Properties predicted by machine learning for possibly hypothetical materials (not simulated directly):

Li4Ca4Sb3As in Pm by ML-r2SCAN -> shear modulus 31.4 GPa
K2OsPdCl4F4 in C2/c, (010) surface, from the bulk band edges by ML-HSE06 -> ionization potential 6.36 eV
cubic ruthenium diselenide (100) on top of trigonal BaMg2Sb2(10-11) by ML-r2SCAN+rVV10 (remark: this method failed a lab check) -> work of separation 0.86 J/m²
Na3Sn4Ge2B3O18 in P1, No. 1 by ML-r2SCAN+U and HSE06 -> static dielectric constant 9.1
BaHgBi2Br2O4 in P3, No. 143 by ML-HSE06 -> predicted band gap 3.29 eV
BaHf(BO3)2 in R-3, No. 148 by ML-HSE06 -> static dielectric constant 12.8
lead hafnate/LaAl0.25Sc0.75O3 interface, (001) orientation, at the in-plane lattice constant of BaZr0.75Ti0.25O3 by an ML model of a dielectric-dependent hybrid with spin–orbit coupling (remark: this method failed a lab check) -> hole barrier from the first layer into the second 0.69 eV
Ca4TiN4 (10-1) surface in P-1, No. 2, from the bulk band edges by ML-r2SCAN -> ionization potential 2.54 eV
W2Cr3Si in P63/mmc, No. 194, neutral tungsten vacancy (VW), tungsten-rich environment by ML-r2SCAN -> formation energy 2.76 eV
ZnHfN2 in Pna21, No. 33 by ML-r2SCAN -> mean lattice thermal conductivity with one isotope of each element at 300 K by the Boltzmann equation in r2SCAN 18.6 W/(m K)
Pa2CuAu3 in Imm2, No. 44 by ML-PBEsol -> resistivity at 300 K 52 μΩ cm
Y5HfNbCdN5 (11-1) surface in Cm, No. 8 by ML-r2SCAN -> surface energy 1.43 J/m²